Estimates, from a fitted model

Table. ML-estimated thermal conductivity [W/(m K)].
BaCaMgP2 = 1.8
SrZr2P2 (strontium zirconium phosphide) = 17
P42/mnm AlAg3O3 = 1.6
AlRuSbO6 = 11
La0.13Ce0.87O1.915 = 7.4
NaCd3Sn4P7 = 2.2
KZrSe2 (potassium zirconium selenide) = 9
Y0.97Tb0.03B12 (yttrium terbium boride) = 79
CuCo0.89Sn1.11S4 (copper cobalt tin sulfide) = 1.9
Ti2NiS4 = 2.2
CsMn3S6P = 1.2
ScCoSb (scandium cobalt antimonide) = 4.6
KCaF3 (potassium calcium fluoride) = 4.4
Yb2.95Pb0.05Fe5O12 (ytterbium lead iron oxide) (Ia-3d) = 5.0
I41/a LiY0.95Er0.05F4 = 5.3
La2Ni2O5 (lanthanum nickel oxide) = 3.3
Fe2Si2O7 = 7.5
CsPrY2O5 (cesium praseodymium yttrium oxide) = 1.6
Ba3Gd2SeO5 = 1.6
GdCoSb = 3.7
Er2Yb2Tm2Ge6O21 = 3.4
KAsS2 = 1.5
PrAgS2 = 1.0
Hf1.12Ir0.98Sb0.873Bi0.027 = 5.7